Estimates from a network trained on simulations for materials that may not exist (not calculations).

When the (110) face of tetragonal V2Si2Ni2Ge (I-4m2) is calculated with ML-DFT (LDA), the E_vac − E_F is 4.88 eV.
When the (1-11) face of triclinic strontium niobium oxide Sr6Nb4O15 (P-1) is calculated with ML-DFT-r2SCAN, the E_vac − E_F is 2.67 eV.
When the (11-22) surface of Sn3O (P6322) is calculated with ML-DFT-r2SCAN, the E_vac − E_F is 4.15 eV.
When the (110) surface of Ta3Ga2 (I4/mmm) is calculated with ML-DFT-PBEsol, the E_vac − E_F is 4.65 eV.